Surrogate-model predictions for known or invented materials:

crystal & symmetry & system & theory & remark & result \\
\hline
trigonal LiLu₄Ag₃Te₆Se₂ & P3m1, #156 & - & ML-r²SCAN & - & electron effective mass 0.64 mₑ \\
tetragonal GaAlAs₂ & P-4m2, #115 & (112) facet, from the bulk band edges & ML-HSE06 & - & ionization potential (IP) 5.57 eV \\
CrSBr homobilayer & - & - & ML-r²SCAN+rVV10 & this method failed a lab check & reversible work of separation per unit interface area 0.239 J/m^2 \\
In3AlO6 & R-3 & Si on Al's site & ML-DD-RSH-CAM & further charges may be stable & trap level E_t − E_v (1+/0) 4.48 eV \\